In place of calculations or measurements, all entries below give a machine-learned model's estimate of what the named method would yield. Some random noise has been added.

Using ML-r2SCAN, we find that the segregation energy (final minus initial energy as the dopant leaves the semiconductor interior for the best interface site) for the C interstitial located at the Si(111)/W (bcc) boundary (remark: an idealized interface) is -2.12 eV.
[ML-r2SCAN] The best-site segregation energy for the Pt (fcc)/Si(111) interface with an extra B atom between lattice sites (remark: an idealized interface) is -3.6 eV.
For a substitutional Sn atom at the TaAl3/Si(001) interface (remark: an idealized interface), the interface segregation energy (referenced to the dopant inside the semiconductor, negative if the best interface site attracts it) at the ML-r2SCAN level of theory is 0.1 eV.
What does ML-r2SCAN give for the interface segregation energy (lowest-energy interface site minus semiconductor bulk site) of an interstitial O atom at the junction of Sc2Pt and Si(001) (remark: an idealized interface)? about -2.5 eV.
For one Zn atom in an interstitial position at the Si(110) face beneath a layer of TiPt3 (remark: an idealized interface), the segregation energy (dopant energy at the best interface site minus that inside the semiconductor) expected from ML-r2SCAN is -2.3 eV.
Based on ML-r2SCAN, the segregation energy per atom (most stable interface position minus a position inside the semiconductor) for the RhSi (FeSi type)/SiGe(110) interface with an interstitial W atom (remark: an idealized interface) is estimated at about -2.4 eV.
For an extra Mo atom between lattice sites where Tm meets SiGe(110) (remark: an idealized interface), ML-r2SCAN gives the best-site segregation energy as -2.44 eV.
The ML-r2SCAN result for the interfacial segregation energy (energy at the preferred interface site, taking the semiconductor interior as zero) of the S_Si substitutional defect at the plane of contact between alpha-FeSi2 and SiGe(001) (remark: an idealized interface) is about -1.8 eV.
ML-r2SCAN segregation energy (energy change on moving the dopant from inside the semiconductor to its most stable interface site) for an interface between RhSi and Si(001) containing the Cu_i defect (remark: an idealized interface): -1.88 eV.
